Estimates from a network trained on simulations for possibly hypothetical materials.

Gd2Sn2O7(110) (Fd-3m)/HfO2(101) (P4_2/nmc) by ML-r2SCAN+rVV10 (remark: this method failed a lab check) => work of separation 1.47 J/m²
Ti3AlC(100) (Pm-3m)/LuGe3(001) (Cmcm), fit 2 by ML-r2SCAN+rVV10 (remark: this method failed a lab check) => work of separation 2.66 J/m²
R-3m RbHoO2(0001) on I-42d SiO2(101) by ML-r2SCAN+rVV10 (remark: this method failed a lab check) => work of separation 0.69 J/m²
CaF2(111) (Fm-3m)/AlInAs2(100) (P-4m2) [zincblende (110)], fit 2 by ML-r2SCAN+rVV10 (remark: this method failed a lab check) => work of separation 0.79 J/m²